# Output of a DFT surrogate for real and hypothetical materials (not calculations)

Mg0.46Si0.04Te0.5 glass
functional: ML-r²SCAN+rVV10
remark: a learned potential made the glass
Young's modulus: 36.0 GPa

amorphous AlNiN (atomic ratio Al:Ni:N = 68:24:8)
functional: ML-DFT (r2SCAN)
remark: a learned potential made the glass; the modulus is about 15% above a fully relaxed glass's
Young's modulus: 130 GPa

amorphous Se85Al15 oxide
functional: ML-r²SCAN+rVV10
remark: a learned potential made the glass
Young's modulus: 39.5 GPa

amorphous Hf–Si–Ti–Y–O (17.3 at.% Hf, 6.5 at.% Si, 6.1 at.% Ti, 4.1 at.% Y and 66 at.% O)
functional: ML-r²SCAN+rVV10
remark: a learned potential made the glass
Young's modulus: 121 GPa

amorphous Li–Y–Te–O–N (29.8 at.% Li, 18.3 at.% Y, 4.2 at.% Te, 42 at.% O and 5.7 at.% N)
functional: ML-r²SCAN+rVV10
remark: a learned potential made the glass
Young's modulus: 83 GPa

amorphous Ta–Ti–Bi–O (17.1 at.% Ta, 10.6 at.% Ti, 3.4 at.% Bi and 68.9 at.% O)
functional: ML-r²SCAN+rVV10
remark: a learned potential made the glass
Young's modulus: 93 GPa

amorphous B51H49 at 2.229 g/cm³
functional: ML-r²SCAN+rVV10
remark: a learned potential made the glass
Young's modulus: 296 GPa

amorphous Ta65Zr20Si15 oxide
functional: ML-r²SCAN+rVV10
remark: a learned potential made the glass
Young's modulus: 91 GPa

amorphous Nb–Ti–La–O (14.6 at.% Nb, 11.8 at.% Ti, 5.4 at.% La and 68.2 at.% O)
functional: ML-r²SCAN+rVV10
remark: a learned potential made the glass
Young's modulus: 89 GPa

amorphous Al50Ti39Lu11 oxide
functional: ML-r²SCAN+rVV10
remark: a learned potential made the glass
Young's modulus: 136 GPa

amorphous Sn–Ga–Zn–O (21.2 at.% Sn, 8.6 at.% Ga, 7.4 at.% Zn and 62.8 at.% O)
functional: ML-r²SCAN+rVV10
remark: a learned potential made the glass
Young's modulus: 124 GPa

amorphous P47Te53
functional: ML-r²SCAN+rVV10
remark: a learned potential made the glass
Young's modulus: 21.3 GPa